{"compound": "monoclinic SSbTl", "space_group": "Pm, No. 6", "system": "absolute temperature 300 K", "method": "ML-r2SCAN+rVV10", "four phonon percent of heat carrying phonons scattering": 21.8}
{"compound": "trigonal Hf5O12Tl4", "space_group": "P-3, No. 147", "system": "absolute temperature 300 K", "method": "ML-r2SCAN+rVV10", "four phonon percent of heat carrying phonons scattering": 16.9}
{"compound": "Zn3SiO5", "space_group": "R3m", "system": "at 300 K", "method": "ML-r²SCAN", "four phonon percent of heat carrying phonons scattering": 13.8}
{"compound": "monoclinic Br4CrNa2", "space_group": "C2/m, No. 12", "system": "absolute temperature 300 K", "method": "ML-r2SCAN+U+rVV10", "four phonon percent of heat carrying phonons scattering": 15.8}
{"compound": "Be12Zn3Se10S5", "space_group": "Cmcm", "system": "at 300 K", "method": "ML-r2SCAN+rVV10", "four phonon percent of heat carrying phonons scattering": 5.03}
{"compound": "monoclinic CsS8V5", "space_group": "Cm, No. 8", "system": "absolute temperature 300 K", "method": "ML-r²SCAN", "four phonon percent of heat carrying phonons scattering": 4.77}
{"compound": "tetragonal AlBiN2", "space_group": "I-42d, No. 122", "system": "absolute temperature 300 K", "method": "ML-r²SCAN", "four phonon percent of heat carrying phonons scattering": 7.2}
{"compound": "SrS3", "space_group": "P-421m", "system": "at 300 K", "method": "ML-r²SCAN", "four phonon percent of heat carrying phonons scattering": 10.5}
{"compound": "monoclinic AlCr2O12P4S3", "space_group": "C2/c, No. 15", "system": "absolute temperature 300 K", "method": "ML-r2SCAN+U", "four phonon percent of heat carrying phonons scattering": 14.6}
{"compound": "monoclinic Ba3Ca2N6Si2", "space_group": "C2/c, No. 15", "system": "absolute temperature 300 K", "method": "ML-r²SCAN", "four phonon percent of heat carrying phonons scattering": 6.6}
{"compound": "monoclinic O3PSb", "space_group": "P21/c, No. 14", "system": "absolute temperature 300 K", "method": "ML-r2SCAN+rVV10", "four phonon percent of heat carrying phonons scattering": 19.4}
{"compound": "rhombohedral K3MgMnO6", "space_group": "R-3c, No. 167", "system": "absolute temperature 300 K", "method": "ML-r2SCAN+U", "four phonon percent of heat carrying phonons scattering": 7.2}
{"compound": "orthorhombic La2SrTe4", "space_group": "Imma, No. 74", "system": "absolute temperature 300 K", "method": "ML-r2SCAN+rVV10", "four phonon percent of heat carrying phonons scattering": 7.9}
{"compound": "tetragonal SrTe3", "space_group": "P-421m, No. 113", "system": "absolute temperature 300 K", "method": "ML-r²SCAN", "four phonon percent of heat carrying phonons scattering": 10.6}
{"compound": "cubic K4PtSn3", "space_group": "P-43n, No. 218", "system": "absolute temperature 300 K", "method": "ML-r²SCAN", "four phonon percent of heat carrying phonons scattering": 12.6}
{"compound": "Pb3MgMnO6", "space_group": "Pbcn", "system": "at 300 K", "method": "ML-r2SCAN+U", "four phonon percent of heat carrying phonons scattering": 9.5}
{"compound": "monoclinic CsGeORbSSe", "space_group": "C2/m, No. 12", "system": "absolute temperature 300 K", "method": "ML-r²SCAN", "four phonon percent of heat carrying phonons scattering": 19.6}
{"compound": "Cs2NpB2O7", "space_group": "C2/c", "system": "at 300 K", "method": "ML-r²SCAN", "four phonon percent of heat carrying phonons scattering": 23.6}
{"compound": "triclinic AgCd7Cl24Tc2", "space_group": "P-1, No. 2", "system": "absolute temperature 300 K", "method": "ML-r2SCAN+rVV10", "four phonon percent of heat carrying phonons scattering": 16.7}
{"compound": "Fe2MoO6", "space_group": "C2", "system": "at 300 K", "method": "ML-r²SCAN", "four phonon percent of heat carrying phonons scattering": 25.9}
{"compound": "tetragonal AgCoF6Fe", "space_group": "P42nm, No. 102", "system": "absolute temperature 300 K", "method": "ML-r2SCAN+U", "four phonon percent of heat carrying phonons scattering": 15.5}
{"compound": "tetragonal CoF6FeHg", "space_group": "P42nm, No. 102", "system": "absolute temperature 300 K", "method": "ML-r2SCAN+U", "four phonon percent of heat carrying phonons scattering": 16.8}
{"compound": "monoclinic MgS3Zr", "space_group": "P21/m, No. 11", "system": "absolute temperature 300 K", "method": "ML-r2SCAN+rVV10", "four phonon percent of heat carrying phonons scattering": 6.0}
{"compound": "monoclinic tribarium silicate", "space_group": "Cm, No. 8", "system": "absolute temperature 300 K", "method": "ML-r²SCAN", "four phonon percent of heat carrying phonons scattering": 20.8}
{"compound": "SrCoO2", "space_group": "Pca21", "system": "at 300 K", "method": "ML-r²SCAN", "four phonon percent of heat carrying phonons scattering": 7.9}
{"compound": "tetragonal CaSe2", "space_group": "I4/mcm, No. 140", "system": "absolute temperature 300 K", "method": "ML-r2SCAN+rVV10", "four phonon percent of heat carrying phonons scattering": 7.8}
{"compound": "orthorhombic AsGeIn", "space_group": "Imm2, No. 44", "system": "absolute temperature 300 K", "method": "ML-r²SCAN", "four phonon percent of heat carrying phonons scattering": 13.0}
{"compound": "Mg3(BO3)2", "space_group": "Pnnm", "system": "at 300 K", "method": "ML-r²SCAN", "four phonon percent of heat carrying phonons scattering": 4.65}
{"compound": "orthorhombic La2O2S3Si", "space_group": "Pnma, No. 62", "system": "absolute temperature 300 K", "method": "ML-r²SCAN", "four phonon percent of heat carrying phonons scattering": 5.57}
{"compound": "K3NaGa4O8", "space_group": "R-3", "system": "at 300 K", "method": "ML-r²SCAN", "four phonon percent of heat carrying phonons scattering": 16.9}
{"compound": "FeAlGe2O7", "space_group": "P-1", "system": "at 300 K", "method": "ML-r2SCAN+U", "four phonon percent of heat carrying phonons scattering": 4.19}
{"compound": "monoclinic AlGeS3", "space_group": "C2/m, No. 12", "system": "absolute temperature 300 K", "method": "ML-r2SCAN+rVV10", "four phonon percent of heat carrying phonons scattering": 6.2}